ML estimates for materials that may not exist (not first-principles results):

Calculations on Mg2BeMnSe4 [I-42m] with ML-r2SCAN+rVV10 and r2SCAN yield a Fröhlich coupling constant α for holes of 1.43.
Calculations on SrSi4O9 [P-1] with ML-r2SCAN meta-GGA yield a Fröhlich coupling constant α for holes of 9.1.
Calculations on LiSbTe2 [C2/c] with ML-r2SCAN meta-GGA yield a Fröhlich coupling constant α for holes of 0.59.
With ML-r2SCAN meta-GGA, we obtain for HfP2O7 [P63/m] a Fröhlich coupling constant α for holes of 7.4.
Calculations on B4As3P [Pmc21] with ML-r2SCAN meta-GGA yield a Fröhlich coupling constant α for holes of 0.0106.
With ML-r2SCAN+rVV10 and r2SCAN, we obtain for CrO3 [Cmcm] a Fröhlich coupling constant α for holes of 2.51.
With ML-r2SCAN+rVV10 and r2SCAN, we obtain for Sr2Al2P3 [C2/m] a Fröhlich coupling constant α for holes of 1.11.
With ML-r2SCAN meta-GGA, we obtain for Na2OsO5 [P21/c] a Fröhlich coupling constant α for holes of 11.4.
Calculations on CdIn2Se3S [P1] with ML-r2SCAN+rVV10 and r2SCAN yield a Fröhlich coupling constant α for holes of 1.05.
Calculations on BiSI [Pnma] with ML-r2SCAN+rVV10 and r2SCAN yield a Fröhlich coupling constant α for holes of 2.43.
Calculations on LiBiHfTe4 [Imma] with ML-r2SCAN meta-GGA yield a Fröhlich coupling constant α for holes of 0.85.
Calculations on Mg3ZnSe4 [P-43m] with ML-r2SCAN+rVV10 and r2SCAN yield a Fröhlich coupling constant α for holes of 1.61.
Calculations on AgBi3S5 [C2/m] with ML-r2SCAN+rVV10 and r2SCAN yield a Fröhlich coupling constant α for holes of 1.23.
Calculations on Ca2CeO4 [Pbam] with ML-r2SCAN meta-GGA yield a Fröhlich coupling constant α for holes of 4.7.
Calculations on GeC [R3m] with ML-r2SCAN meta-GGA yield a Fröhlich coupling constant α for holes of 0.227.
Calculations on CaMgSi [F-43m] with ML-r2SCAN meta-GGA yield a Fröhlich coupling constant α for holes of 0.58.